* C2Ca (No. 3), vacant carbon site (VC): ML-DD-RSH-CAM (remark: further charges may be stable) (+/0) defect level above the top of the valence band 1.4 eV
* MgCuZn (Imma), (110) surface: ML-RPBE CO adsorption energy using the revised PBE functional of Hammer, Hansen and Nørskov -0.6 eV
* Ru(0001)/ThO2(111) stack: ML-r²SCAN+rVV10 with HSE06 band edges barrier height Φ_Bn 2.5 eV
* B4LaW (No. 55): ML-r2SCAN meta-GGA shear modulus G 175 GPa
* Ba2Ca3O8 (C2/m): ML-r²SCAN+U CBM effective mass 1.0 m0
* AlHfO6Ta (No. 60): ML-PBE0 (remark: without LO-TO splitting) highest phonon wavenumber at q = 0 (without LO–TO splitting) 880 cm^-1
* LaRh4B4 (P42/nmc), B migration by the interstitial mechanism, path: the easiest: ML-r²SCAN on a learned potential's paths activation energy for migration 0.6 eV
* Cs(Si2HO4)(Si2H2O4)·2H2O (No. 2), (-121) facet: ML-r²SCAN+rVV10 specific surface energy 0.3 J/m^2
* CrFRb (No. 225): ML-r2SCAN meta-GGA shear modulus G 15 GPa
* ML WSi2N4 in contact with TaC(100): ML-r²SCAN+rVV10 with HSE06 band edges (remark: this method failed a lab check) barrier height Φ_Bn 0.4 eV
* MgZn2O3 (Cmc21), Zn and Mg on each other's sites, charge: 0: ML-r2SCAN meta-GGA swap energy ΔE_swap for two nearby atoms 0.0 eV
* Al0.8125Ga0.1875As0.9375P0.0625/Al0.1875Ga0.8125As on InP(001): ML-HSE06 + SOC (remark: this method failed a lab check) ΔE_c (Al0.1875Ga0.8125As relative to Al0.8125Ga0.1875As0.9375P0.0625) -0.3 eV
* amorphous Sn77Al17In6 oxide: ML-r2SCAN meta-GGA (remark: a learned potential made the glass) low-frequency dielectric constant 14
* Sb9Pd10Pt5 (Cmcm): ML-r²SCAN+rVV10 estimated band gap 0.0 eV
* Bi3Ga6La3O24Y4 (No. 139): ML-r2SCAN meta-GGA high-frequency dielectric constant ε_∞ 4.9
* NiAl(110) on V-ended SrVO3(001) (cubic perovskite structure): ML-r²SCAN+rVV10 (remark: this method failed a lab check) W_sep 1.6 J/m^2